Rough figures, taken from calculations and perturbed at random.

The approximate HSE06 hybrid DFT value of the binding energy (positive if they attract) (between neutral defects) for interstitial H paired with N on the O site in hexagonal lanthanum sesquioxide is about 4.03 eV.
With approximate HSE06 hybrid DFT, the metastable transition level below conduction band (-1/-2) for Al on La's site next to Ge on La's site in hexagonal La2O3 (P-3m1) is about -0.2 eV.
Based on approximate HSE06 hybrid DFT, the conduction band offset (Si0.75Ge0.25 less Si) for the Si₀.₇₅Ge₀.₂₅/Si(001) interface (remark: the alloy is an ordered stand-in) is estimated at -0.1 eV.
The binding energy (positive if they attract) (Li_Zn(0) + v_Ga(0) → Li_Zn–v_Ga(0)) obtained with approximate PBE0 for a vacant Ga site paired with Li on the Zn site in indium gallium zinc oxide (InGaZnO₄) (P2/m, compositionally ordered alloy) (remark: Li_Zn–v_Ga(0) can rearrange into a lower defect; Li_Zn–v_Ga can rearrange into a lower defect; the host may rearrange around v_Ga(0); v_Ga can rearrange into a lower defect) is 1.4 eV.
Result for interstitial K paired with Mg on the Si site in low quartz (silicon(IV) oxide), approximate HSE06 hybrid DFT level, transition level above valence band (0/-1): about 2.0 eV.
System: TiSi2-type RuAl₂ (101) grown on TiO₂ (101) [I4₁/amd]; functional: approximate r2SCAN+rVV10 with HSE06 band edges; valence offset (film less substrate): 3.7 eV.
Modelling HfS3 on MoSTe (remark: unreliable, as it has next to no gap; this method failed a lab check: barrier for holes) with approximate r2SCAN+rVV10 with HSE06 band edges, one finds that the hole barrier from the lower sheet into the upper is 2.2 eV.
In the approximate r2SCAN meta-GGA description of vacancy-assisted diffusion of substitutional Zn on Ni sites in nickel (Ni), the vacancy formation energy is 2.0 eV.
For In₀.₄₃₇₅Ga₀.₅₆₂₅As₀.₃₁₂₅P₀.₆₈₇₅/In₀.₄₃₇₅Al₀.₂₅Ga₀.₃₁₂₅As₀.₁₂₅P₀.₈₇₅ on a (001) GaAs substrate, the hole barrier from the first layer into the second expected from approximate HSE06+SOC is 0.2 eV.
With the approximate r2SCAN meta-GGA functional, the segregation energy per defect for a Σ13(134) GB in Cu containing an interstitial O impurity in cavity 1 works out to -1.01 eV.
Method: approximate r2SCAN+rVV10; property: unrelaxed work of separation; structure: Pd (100)/ML ZrSe₂; value: about 1.67 J/m².
The entry for P substituting for Ge in plane 3 (site 3, 3 Ge and 1 Si neighbors) at the a-Ti₀.₃₃(Si,Ge)0.67/Si₀.₅Ge₀.₅ interface, sample 4 records the approximate r2SCAN (VASP, relaxed) segregation energy from the bulk as about 0.2 eV.
As for a vacant Si site paired with F on the O site in sinoite (disilicon dinitride oxide), the transition level below conduction band (-1/-2) with approximate HSE06 hybrid DFT comes out at 3.79 eV.
If you need the transition level above valence band (0/-1) for B on Ga's site next to Ca on Ga's site in wurtzite GaN (P63mc), approximate r2SCAN meta-GGA gives 0.64 eV.
